Estimates, from a fitted model

Columns: ML-estimated melting point [K]; ML-estimated modulus of compression [GPa]; ML-estimated volume per atom [Å³/atom]; ML-estimated formation enthalpy [eV/atom]; ML-estimated Debye temperature θ_D [kelvin]
P3121 LiFeF4 = 917 51 11.25 -2.8 443
EuS2Au2 = 1279 51 22.6 -1.0 155
CdSb2 = 723 34.4 31.0 -0.03 175
KNb3O7F2 = 1526 81 14.31 -3.0 393
CsPd2 = 1148 57 23.7 -0.11 150
Te14H20CuF12Ba2O2 = 479 16.4 17.43 -1.0 168
Ag2MgSnSe4 = 1119 44.1 26.7 -0.56 179
Ga2CdCl8 = 462 12.5 28.1 -1.4 158
Ge2O (#180) = 916 44.7 17.70 -0.78 298
SrSn3 = 940 40.4 28.2 -0.49 196
K2SrBr4 (#55) = 906 16.8 35.8 -2.2 163
FeCOS = 925 32.6 16.69 -0.61 289
Al2Ge = 934 71 18.71 -0.06 375
AlB4S7 = 874 25.1 19.29 -0.64 333
Cs4Na5Sb2As = 849 17.4 35.5 -0.54 150
Zr9Mo6Ir2 = 1984 161 18.85 -0.33 266
Cs3TeBr3Cl4 = 791 12.0 35.5 -1.5 124
ZnMo2Se5 = 1428 72 20.7 -0.71 258
LaYb13 (#226) = 1090 18.2 40.6 -0.05 118
KGa(SO4)2 = 996 33.2 13.01 -1.9 388
Fe3Os = 1883 222 12.31 0.07 443
La17Sn4 (#216) = 1376 36.3 35.0 -0.41 169
Mg2AgF5 = 1205 83 12.01 -3.2 426
Cs3PrI6 = 950 10.3 51.4 -1.8 97.0